Estimates from a network trained on simulations for known or invented materials (not calculations):

ML-r²SCAN gives a neutral O vacancy in NaDyO2 in C2/c (O-rich) a formation energy of 7.1 eV.

ML-r2SCAN+rVV10 predicts that a V_{Cs}^{0} center in CsIn3Te4 in #124 (Cs-rich limit) has a formation energy of 3.3 eV.

ML-r2SCAN+U gives a V_{O}^{0} center in Li15Co7Ge7AsO31 in #6 (O-rich limit) a formation energy of 3.1 eV.

ML-r2SCAN+rVV10 predicts that a V_{Sb}^{0} center in BiSc4Sb3 in #139 (Sb-rich limit) has a formation energy of 3.5 eV.

ML-r²SCAN gives a neutral O vacancy in Fe3(PO4)2 in I-43d (O-rich) a formation energy of 4.4 eV.

ML-r²SCAN gives a v_{Rh}^{0} center in L12 VRh3 (Rh-rich limit) a formation energy of 2.7 eV.

ML-r²SCAN gives a V_{Al}^{0} center in Zn9Ge2Al in #123 (Al-rich limit) a formation energy of 0.1 eV.

ML-r²SCAN gives a neutral N vacancy in YMo2N5 in Pbam (N-rich) a formation energy of 0.3 eV.

ML-r2SCAN+rVV10 predicts that a V_{O}^{0} center in HgGeO3 in #51 (O-rich limit) has a formation energy of 2.3 eV.

ML-r²SCAN gives a v_{Mn}^{0} center in V2W10Mn13 in #139 (Mn-rich limit) a formation energy of 1.8 eV.

ML-r²SCAN predicts that a V_{Se}^{0} center in In2GeSe4 in #166 (Se-rich limit) has a formation energy of 1.8 eV.

ML-r2SCAN+rVV10 gives a V_{H}^{0} center in Ge14H13N5OYb in #2 (H-rich limit) a formation energy of 0.8 eV.